Machine-learning estimates for materials that may not exist:

ML-r²SCAN run on ordered BaSr₀.₂₅Ca₀.₇₅Si₀.₇₅Ge₀.₂₅ [P4/nmm] finished: interband part of Im ε(ω) at a photon energy of 1 eV = 7.3
ML-r²SCAN run on Sr₆Ru₂ON₆ [R-3] finished: ρ·λ = 150 ×10⁻¹⁶ Ω m²